Q: What does ML-r2SCAN give for a (041) slab of orthorhombic GaHf2Rh5 (#55)?
A: The E_vac − E_F is 4.60 eV.

Q: What does ML-r2SCAN give for tetragonal Al2AuB2IrNi3 (#82)?
A: The predicted band gap is 0.00 eV.

Q: What does ML-HSE06 give for MnTlF5 (C2/c)?
A: The optical permittivity ε_opt is 2.65.

Task: estimate the ML-RPBE result for a (001) slab of monoclinic Ag2In3Sr2 (#12).
Answer: ΔE_H (RPBE) -0.03 eV

Q: What does ML-r²SCAN+rVV10 give for Fm-3m NdS(100) on Pnma PbBr2(100) (remark: this method failed a lab check)?
A: The ideal work of separation is 0.80 J m-2.

Task: estimate the ML-r2SCAN result for rhombohedral Te2YZr (#166).
Answer: formation enthalpy -1.13 eV atom⁻¹

Q: What does ML-r²SCAN+rVV10 give for amorphous Si28Se36S36 (remark: a learned potential made the glass)?
A: The modulus of elasticity is 11.6 GPa.

Q: What does ML-r²SCAN+rVV10 give for monoclinic C2H5N3OS (#14)?
A: The CBM effective mass is 4.5 m₀.

Task: estimate the ML-r2SCAN result for orthorhombic Ba2CoGe (#38).
Answer: predicted band gap 0.00 eV

Q: What does ML-r²SCAN+rVV10 give for GeSn3O4 (F-43m)?
A: The effective hole mass is 1.28 m₀.

Q: What does ML-r²SCAN+rVV10 with HSE06 band edges give for Im-3m K(100) on Pnma NdYO3(100) (remark: this method failed a lab check; 4f levels left out)?
A: The Schottky barrier to the conduction band is 1.97 eV.

Task: estimate the ML-r²SCAN+rVV10 result for amorphous As89Al11 oxynitride with 25% N (remark: a learned potential made the glass).
Answer: modulus of elasticity 61 GPa

Q: What does ML-r2SCAN give for a (100) slab of orthorhombic BiInSe5Sr2 (#36) (from the bulk band edges)?
A: The VBM depth below vacuum is 5.08 eV.

Q: What does ML-r2SCAN give for a (116) slab of tetragonal CuPd5 (#139)?
A: The E_vac − E_F is 5.09 eV.

Task: estimate the ML-r2SCAN result for amorphous Si44Ba36Zn20 oxynitride with 21% N (remark: a learned potential made the glass).
Answer: predicted band gap including tail states 2.79 eV

Q: What does ML-HSE06 give for amorphous Ga11Ge8As24Te52Se5 (remark: a learned potential made the glass)?
A: The predicted band gap excluding tail states is 1.43 eV.